Rough figures, taken from calculations and perturbed at random

Sc2O3 in Ia-3, Ni interstitial with charge 0, bixbyite; approximate r2SCAN; long-range migration barrier (in all three dimensions) 1.28 eV
germanium, interstitial Ti atoms with charge +1, unpaired electrons: 3; approximate r2SCAN; hopping barrier for long-range diffusion (in all three dimensions) 1.04 eV
LaAlO3, mobile interstitial Fe carrying total charge +3, rhombohedral, unpaired electrons: 3; approximate r2SCAN; activation energy for migration (along [1 2 -1]) 1.93 eV
Ru in P63/mmc, vacancy-mediated tin diffusion, hcp, on Ru's site, paired with a vacancy of Ru; approximate r2SCAN; rate-limiting migration barrier (at least along [1 0 0]) 2.27 eV
α-Al2O3, Ru atom at an interstitial site [+1], unpaired electrons: 1; approximate r2SCAN; kinetic barrier to long-range diffusion (within the (0 0 1) plane) 3.05 eV
HfZrO4, As in interstitial configuration carrying total charge -1, ordered ferroelectric; approximate HSE06; migration enthalpy (along [0 0 1]) 0.48 eV
GaP, Co interstitial in the 0 charge state, zinc-blende, unpaired electrons: 1; approximate r2SCAN (remark: The search reached its limit of time before it had tried every likely hop, so a lower path is likelier than usual); rate-limiting migration barrier (in all three dimensions) 0.54 eV
zinc-blende ZnS, Hf interstitial in charge state +4; approximate HSE06 (remark: In r2SCAN a form with the displaced host atom further from the guest, or the host further rearranged, lies up to 0.3 eV below the lowest compact form); migration barrier (in all three dimensions) 1.14 eV